Estimated by a model fitted to DFT

Q: What does estimated HSE06 hybrid DFT give for Ge<sub>Zn</sub>–Ta<sub>Ga</sub> in IGZO (P2/m, monoclinic) (ordered alloy phase) (remark: shallow levels aren't counted)?
A: The (4+/2+) level relative to the valence band maximum is 2.83 eV.

Task: estimate the surrogate HSE06 hybrid DFT result for As<sub>C</sub>–H<sub>i</sub> in 4H-silicon carbide (remark: shallow levels aren't counted).
Answer: (2+/0) level relative to the valence band maximum 1.21 eV

Q: What does estimated HSE06 hybrid DFT give for La<sub>Al</sub>–Li<sub>Al</sub> in α-alumina (remark: shallow levels aren't counted)?
A: The (0/-) level relative to the valence band maximum is 1.71 eV.

Q: What does ML-predicted HSE06 hybrid DFT give for S on O's site next to interstitial N in HfZrO4 (Pc) (an ordered alloy) (remark: shallow levels aren't counted)?
A: The (-/2-) level relative to the valence band maximum is 5.41 eV.